fluorite CaF2(110) surface, from the bulk band edges | ML-hybrid DFT (HSE06) | ionisation energy: 8.75 eV
Sr2ZrSnO6(10-1) surface (P2_1/c), from the bulk band edges | ML-hybrid DFT (HSE06) | ionisation energy: 7.32 eV
KZnSb(101) surface (Pnma), from the bulk band edges | ML-r²SCAN+rVV10 | ionisation energy: 2.76 eV
TeS4(201) surface (C2/c), from the bulk band edges | ML-hybrid DFT (HSE06) | ionisation energy: 5.68 eV
ordered Sn0.2Ge0.4Si0.4(001) surface (I-4), from the bulk band edges | ML-hybrid DFT (HSE06) | ionisation energy: 4.81 eV
K2MoH4F10(10-1) surface (P2_1/c), from the bulk band edges | ML-r²SCAN+U | ionisation energy: 7.11 eV
Mg2Si3O8(001) surface (C2/m), from the bulk band edges | ML-hybrid DFT (HSE06) | ionisation energy: 8.41 eV
Ba2Be3C4N6 (Ibca), (001) surface, from the bulk band edges | ML-hybrid DFT (HSE06) | ionisation energy: 3.72 eV
GdBiV6O18(10-1) surface (P1), from the bulk band edges | ML-r²SCAN+U | ionisation energy: 8.44 eV
CaY2O4(101) surface (Pnma), from the bulk band edges | ML-hybrid DFT (HSE06) | ionisation energy: 6.43 eV
CrVLuO7(001) surface (P-1), from the bulk band edges | ML-hybrid DFT (HSE06) | ionisation energy: 9.31 eV
K3Y3MnGe2F12(10-17) surface (R3m), from the bulk band edges | ML-hybrid DFT (HSE06) | ionisation energy: 4.10 eV
ZnGa2TiO6(111) surface (P2_1/c), from the bulk band edges | ML-DFT (r2SCAN) | ionisation energy: 7.48 eV
BaHf(VO4)2(11-2) surface (C2/m), from the bulk band edges | ML-hybrid DFT (HSE06) | ionisation energy: 8.61 eV
MgBe4S5 (R3m), (11-20) surface, from the bulk band edges | ML-hybrid DFT (HSE06) | ionisation energy: 6.32 eV
Sn2SiS4(010) surface (Pnma), from the bulk band edges | ML-hybrid DFT (HSE06) | ionisation energy: 5.71 eV
CaBiLiS3(010) surface (P2_1/m), from the bulk band edges | ML-DFT (r2SCAN) | ionisation energy: 5.22 eV
Sr2VO4F(011) surface (Pbcm), from the bulk band edges | ML-hybrid DFT (HSE06) | ionisation energy: 6.97 eV
CsTaF6(110) surface (Fm-3m), from the bulk band edges | ML-hybrid DFT (HSE06) | ionisation energy: 10.87 eV
Y3TiO5(OH)3 (P21/m), (001) surface, from the bulk band edges | ML-hybrid DFT (HSE06) | ionisation energy: 6.26 eV
Mg2CdSb2(111) surface (Ibca), from the bulk band edges | ML-r²SCAN+rVV10 | ionisation energy: 4.38 eV
Ba2MnPtO6(0001) surface (P-3m1), from the bulk band edges | ML-hybrid DFT (HSE06) | ionisation energy: 4.89 eV
Li2Na(CO3)(HCO3)·2H2O (Pnma), (010) surface, from the bulk band edges | ML-hybrid DFT (HSE06) | ionisation energy: 7.12 eV
Gd2ZrTe5(041) surface (Cmcm), from the bulk band edges | ML-DFT (r2SCAN) | ionisation energy: 5.15 eV
Cd(AlF4)2(010) surface (C2/c), from the bulk band edges | ML-hybrid DFT (HSE06) | ionisation energy: 11.36 eV
In3Ga2C3N(100) surface (Ibam), from the bulk band edges | ML-DFT (r2SCAN) | ionisation energy: 4.39 eV
CaTiO3(10-12) surface (P6_3/mmc), from the bulk band edges | ML-DFT (r2SCAN) | ionisation energy: 6.27 eV
ordered BeTe0.5Se0.5(010) surface (Pna2_1), from the bulk band edges | ML-r²SCAN+rVV10 | ionisation energy: 5.71 eV
InHf3N5(10-1) surface (P2_1/m), from the bulk band edges | ML-DFT (r2SCAN) | ionisation energy: 4.54 eV
Tl2TiH6 (P-3m1), (10-10) surface, from the bulk band edges | ML-hybrid DFT (HSE06) | ionisation energy: 4.96 eV
SrTeSe2(110) surface (P-42_1m), from the bulk band edges | ML-hybrid DFT (HSE06) | ionisation energy: 4.66 eV
K2(NO3)(N3) (Amm2), (113) surface, from the bulk band edges | ML-hybrid DFT (HSE06) | ionisation energy: 5.71 eV